Estimated by a model fitted to DFT

compound & functional & remark & result \\
\hline
Fm-3m TaN(100) on Pm-3m ThTe(110) & estimated r2SCAN+rVV10 & - & work of separation per unit area 1.78 J m-2 \\
P63/mmc Ti2AlC(0001) on I4/mmm Ba4As2O(001) & estimated r2SCAN+rVV10 & this method failed a lab check: work of separation & work of separation per unit area 1.56 J m-2 \\
Na(110) on top of Ta3N5(110) (pseudobrookite structure) & estimated r2SCAN+rVV10 & this method failed its lab check & interface separation energy 1.04 J m-2 \\
orthorhombic LaRh(010)/cubic BaSnO3(100) & estimated r2SCAN+rVV10 & this method failed a lab check: work of separation & work of separation per unit area 3.44 J m-2 \\
orthorhombic ZnGeN2(010)/orthorhombic CaMnO3(010) & estimated r2SCAN+rVV10 & - & work of separation per unit area 2.92 J m-2 \\
cubic Rh(110)/orthorhombic KO(110) & estimated r2SCAN+rVV10 & this method failed a lab check: work of separation & work of separation per unit area 1.45 J m-2 \\
Pnma Pd3B(010) on Pm-3m NbIr3(110) & estimated r2SCAN+rVV10 & - & work of separation per unit area 4.01 J m-2 \\
Pnma ZrPtGe(101) on R-3m NaTmS2(0001) & estimated r2SCAN+rVV10 & this method failed a lab check: work of separation & work of separation per unit area 1.1 J m-2 \\
monoclinic YNbO4(010)/orthorhombic Ca2Sn(001) & estimated r2SCAN+rVV10 & - & work of separation per unit area 1.04 J m-2 \\
tetragonal V8N(110)/tetragonal TaMoN(001) & estimated r2SCAN+rVV10 & - & work of separation per unit area 3.85 J m-2 \\
cubic PdCu3(100)/orthorhombic BiGaO3(001) & estimated r2SCAN+rVV10 & this method failed a lab check: work of separation & work of separation per unit area 1.19 J m-2 \\
Fd-3m ZrW2(100) on Pm-3n Nb3Pt(100) & estimated r2SCAN+rVV10 & - & work of separation per unit area 6 J m-2 \\
tetragonal HfSiS(001)/cubic ScAl3(100) & estimated r2SCAN+rVV10 & - & work of separation per unit area 1.14 J m-2 \\
tetragonal HgCdTe2(100) [zincblende (110)]/rhombohedral KPrO2(0001) & estimated r2SCAN+rVV10 & - & work of separation per unit area 0.45 J m-2 \\
monoclinic TiS3(001)/orthorhombic LaInO3(001) & estimated r2SCAN+rVV10 & - & work of separation per unit area 0.57 J m-2 \\
orthorhombic ScSi(111)/hexagonal PtSb(10-10) & estimated r2SCAN+rVV10 & - & work of separation per unit area 1.66 J m-2 \\
I4/mmm WSi2(001) on Cmce Ga(100) & estimated r2SCAN+rVV10 & - & work of separation per unit area 1.94 J m-2 \\
monoclinic NbSb2(001)/monoclinic ScTaO4(010) & estimated r2SCAN+rVV10 & this method failed a lab check: work of separation & work of separation per unit area 1.24 J m-2 \\
P63/mmc Tm(0001) on P-3m1 Ta2C(0001) & estimated r2SCAN+rVV10 & - & work of separation per unit area 3.63 J m-2 \\
Mg(0001) on top of ReO3(110) (rhenium trioxide structure) & estimated r2SCAN+rVV10 & this method has passed no lab check, and failed one on pairs that react & interface separation energy 2.16 J m-2 \\
Ba(110) on PtCoO2(11−20) (delafossite structure) & estimated r2SCAN+rVV10 & this method has passed no lab check, and failed one on pairs that react & interface separation energy 2.52 J m-2 \\
R3c BiAlO3(11-20) on Fm-3m MnS(100) & estimated r2SCAN+rVV10 & - & work of separation per unit area 1.27 J m-2 \\
cubic TbZn(110)/cubic ScRh3(100) & estimated r2SCAN+rVV10 & - & work of separation per unit area 4.12 J m-2 \\
tetragonal HfO2(001)/orthorhombic GdAlO3(100) & estimated r2SCAN+rVV10 & - & work of separation per unit area 2.23 J m-2 \\